Within ML-r2SCAN, Ca4SnSe2S3 [R-3m, rhombohedral] is found to have a cv at 298 K of 0.44 kJ/(kg K).